Y$_8$GeSb$_5$ (Fm$\bar{3}$m), vacancy-mediated germanium self-diffusion, ion charge: 3, path: the easiest by ML-r²SCAN+rVV10 on a learned potential's paths => migration barrier 2.91 eV
In2Al (C2/c) by ML-DFT-r2SCAN => compression modulus 50.7 GPa
a-As$_{25}$Ga$_5$Ge$_4$Sb$_{66}$ by ML-r²SCAN+D3 (remark: a learned potential made the glass) => predicted E$_g$ (without band tails) 1.08 eV
LuZnBiSeS$_6$ (P4/nnc) by ML-DFT-r2SCAN => high-frequency relative permittivity 8.8